AgPbBCl6 (No. 1) was studied in ML-r2SCAN shifted to the HSE06 gap + spin-orbit coupling, where its direct absorption edge (α = 1 μm⁻¹) equals 3.59 eV.